Formula, Method, Remark, Work of interfacial separation [J/m^2]
P63/mmc C(0001) on R-3m Bi2Te2Se(0001), ML-r²SCAN+rVV10, this method failed a lab check, 0.28
orthorhombic NiGe (011) grown on rhombohedral LiRhO2 (0001), ML-r²SCAN+rVV10, this method failed a lab check, 0.93